Li [Fm-3m], dilute In impurity by ML-DFT-r2SCAN -> heat of solution from its element -0.84 eV
Ba2SrNb2O5N2 [P2_1/c] by ML-DFT-r2SCAN -> bulk modulus 121 GPa
nitinol/AlGaN2(000-1) contact by ML-r²SCAN with HSE06 band edges (remark: this method failed a lab check) -> electron barrier 1.33 eV
Cd(HSO4)2 [P21/c], Cd migration by the vacancy mechanism, charge: 2, path: the easiest by ML-r²SCAN on a learned potential's paths -> migration barrier 1.47 eV